Surrogate-model predictions

[ML-r2SCAN+rVV10] A15 Nb3Au (100) on a CaF2-type NiSi2 (110) substrate: work of separation per unit area = 3.43 J/m2